Be₂SrNa₂F₈ in R-3m was studied in ML-HSE06 hybrid DFT, where its estimated minimum direct band gap equals 9.4 eV.